Take the ML-estimated band gap of B0.63Dy0.37VO4 to be 3.06 eV.
Hi all, just a reminder that the ML-estimated melting temperature of RuSe0.384S1.536 is 1655 kelvins.
Yes — the room-temperature ML-estimated band gap of Ni0.4Zn0.6O is 2.82 electron-volts.
props['calcium ytterbium osmium phosphide (Ca0.9Yb0.1Os4P12)']['ML-estimated Debye temperature'] = '389 K'
La3TlGeTe7    ML-estimated band gap    1.18 electronvolts
Keep in mind that the ML-estimated high-frequency dielectric constant of Si5Ni4SbP6 is 15.9.
Datasheet — double perovskite Sr2GdNbO6
ML-estimated energy gap ........ 3.9 electronvolts
Inset: Ga1.97Cr0.03O3 [R-3c]; ML-estimated c-axis lattice constant = 15.21 ångströms.
The ML-estimated volume per atom of the Y-Pd-Sn-Al compound YPd2Sn0.85Al0.15 is 18.3 Å³ per atom at ambient temperature.
Nominal ML-estimated band gap of La3WBr0.5O6Cl2.5: 3.64 eV
Cs2La2B2MoO10 is described by an ML-estimated highest zone-center phonon frequency of 1400 cm⁻¹.
HoSb2IO4 (space group P4/mmm, no. 123) has an ML-estimated volume per atom that is 17.72 Å³.
SrBa2Si2H2O8: ML-estimated volume per atom = 13.73 Å³ per atom
The room-temperature ML-estimated bandgap of HoRbTe0.8S1.2 comes to 2.93 electron-volts.
For comparison, Fe3P0.85As0.15O7 has an ML-estimated bandgap of 3.21 eV.
So the ML-estimated fundamental gap of strontium thulium copper oxide (SrTmCuO3) is 3.38 electron volts.